Surrogate-model predictions

CrB (111) with a Zr2Si (101) overlayer / ML-estimated r2SCAN+rVV10 / work of separation: 3.7 J/m²
CuPN2 (110) with a HfB2 (0001) overlayer / ML-estimated r2SCAN+rVV10 (remark: this method failed a lab check: work of separation) / work of separation: 4.46 J/m²
Ge (110) with a ScSb (100) overlayer / ML-estimated r2SCAN+rVV10 (remark: this method failed a lab check: work of separation) / work of separation: 1.12 J/m²
Mg (10-10) with a tetragonal MoO2 (100) overlayer / ML-estimated r2SCAN+rVV10 / work of separation: 2.36 J/m²
I4/mmm ZrH2(101) on R-3m CuInO2(11-20) / ML-estimated r2SCAN+rVV10 (remark: this method failed a lab check: work of separation) / work of separation: 1.79 J/m²
TbHg (110) with a Pt3Ge2 (100) overlayer / ML-estimated r2SCAN+rVV10 / work of separation: 3.19 J/m²
R3m NiS(10-11) on P6/mmm SrAg5(0001) / ML-estimated r2SCAN+rVV10 / work of separation: 1.89 J/m²
I4/mmm Bi2O2Se(101) on P-3m1 SnSe2(0001) / ML-estimated r2SCAN+rVV10 / work of separation: 0.35 J/m²
CoAl (110)/V-terminated 211 MAX-type V2AlC (0001) stack / ML-estimated r2SCAN+rVV10 (remark: this method has passed no lab check, and failed one on pairs that react) / work of separation: 4.88 J/m²
GdAlO3 (100) with a ZnSnSb2 (110) overlayer / ML-estimated r2SCAN+rVV10 / work of separation: 0.56 J/m²
LiF (100) with a Cr2AlC (0001) overlayer / ML-estimated r2SCAN+rVV10 (remark: this method failed a lab check: work of separation) / work of separation: 0.37 J/m²
Na3OCl (100) with a PtAs2 (100) overlayer / ML-estimated r2SCAN+rVV10 / work of separation: 1.43 J/m²
Ba2ZrO4 (001) with a MoC (10-11) overlayer / ML-estimated r2SCAN+rVV10 (remark: this method failed a lab check: work of separation) / work of separation: 0.88 J/m²
I4/m Ti5Te4(110) on R-3m PdCoO2(0001) / ML-estimated r2SCAN+rVV10 / work of separation: 2.96 J/m²
NaInSe2 (10-14) with a TiAl (101) overlayer / ML-estimated r2SCAN+rVV10 (remark: this method failed a lab check: work of separation) / work of separation: 1.43 J/m²
SrF2 (111) with a MoGe2 (101) overlayer / ML-estimated r2SCAN+rVV10 (remark: this method failed a lab check: work of separation) / work of separation: 0.64 J/m²